Predictions of a model fitted to DFT for known or invented materials (not first-principles results)

Within ML-r2SCAN+rVV10 with HSE06 band edges, a nitrogen-on-selenium substitution in BaSe3 (P-421m) (remark: further charges may be stable) is found to have an E(0/-1) - E_VBM of 1.15 eV. Within ML-DD-RSH-CAM, a cobalt-on-lead substitution in PbS2 (P-3m1) (remark: further charges may be stable) is found to have an E(0/-1) - E_VBM of 0.92 eV. Within ML-DFT-HSE06, a vacancy on the tin sublattice in SnFeNb2O7 (P-1) (remark: further charges may be stable) is found to have an E(0/-1) - E_VBM of 0.62 eV. Within ML-r2SCAN with HSE06 band edges, a nitrogen-on-selenium substitution in Cu2ZnGeSe4 (I-42m) (remark: further charges may be stable) is found to have an E(0/-1) - E_VBM of 0.06 eV. A vacancy on the selenium sublattice in Sr2Si2Se5 (P21/c) was studied in ML-DD-RSH-CAM (remark: further charges may be stable), where its E(0/-1) - E_VBM equals 2.99 eV. Fe on Mg's site in Mg3As2 (P-3m1) was studied in ML-r2SCAN+rVV10 with HSE06 band edges (remark: further charges may be stable), where its E(0/-1) - E_VBM equals 1.19 eV. C on Te's site in Cd3BeTe4 (I-42m) was studied in ML-r2SCAN+rVV10 with HSE06 band edges (remark: further charges may be stable), where its E(0/-1) - E_VBM equals 0.34 eV. Within ML-r2SCAN with HSE06 band edges, a magnesium-on-aluminum substitution in Al2SiO5 (Pnma) (remark: further charges may be stable) is found to have an E(0/-1) - E_VBM of 2.02 eV. Y on O's site in BaWO4 (I41/a) was studied in ML-r2SCAN with HSE06 band edges (remark: further charges may be stable), where its E(0/-1) - E_VBM equals 4.92 eV. A cadmium antisite on the selenium site in Mg5CdSe6 (C2/m) was studied in ML-DFT-HSE06 (remark: further charges may be stable), where its E(0/-1) - E_VBM equals 2.23 eV. Within ML-r2SCAN with HSE06 band edges, an oxygen-on-fluorine substitution in K2PbBr3ClF2 (C2/m) (remark: further charges may be stable) is found to have an E(0/-1) - E_VBM of 1.69 eV. A gallium antisite on the sulfur site in Sc3GaS6 (Cmc21) was studied in ML-r2SCAN with HSE06 band edges (remark: further charges may be stable), where its E(0/-1) - E_VBM equals 2.05 eV. Within ML-DFT-HSE06, a boron-on-germanium substitution in GePRb (P21/c) (remark: further charges may be stable) is found to have an E(0/-1) - E_VBM of 0.83 eV. Within ML-r2SCAN with HSE06 band edges, a lithium-on-beryllium substitution in Be2TeO (I-42d) (remark: further charges may be stable) is found to have an E(0/-1) - E_VBM of 0.58 eV. Within ML-r2SCAN with HSE06 band edges, Cu on Mg's site in Mg2SnGeN4 (Pmn21) (remark: further charges may be stable) is found to have an E(0/-1) - E_VBM of 2.05 eV. Within ML-r2SCAN with HSE06 band edges, Sn on Ga's site in SrGaAlS4 (P4/nbm) (remark: further charges may be stable) is found to have an E(0/-1) - E_VBM of 2.74 eV.